| Compound | Space group | Theory | ħω_p [eV] |
|---|---|---|---|
| MgZn₂Ga | P6₃/mmc | ML-r²SCAN | 6.5 |
| ErAg₂Co₂ | I4/mmm | ML-r²SCAN | 4.1 |